Surrogate-model predictions

orthorhombic Ni₂Si(001) with a cubic HfW₂(100) overlayer by estimated r2SCAN+rVV10 => work of separation W_sep 5.14 J/m²
Na(110)/PdCoO₂(011̄1) (delafossite structure) by estimated r2SCAN+rVV10 (remark: this method has passed no lab check, and failed one on pairs that react) => work of separation W_sep 1.86 J/m²
trigonal HfTe₂(0001) with a cubic Ir(111) overlayer by estimated r2SCAN+rVV10 => work of separation W_sep 1.16 J/m²
CsCl-type HoMg(100) with an orthorhombic NiSi(001) overlayer by estimated r2SCAN+rVV10 => work of separation W_sep 3.33 J/m²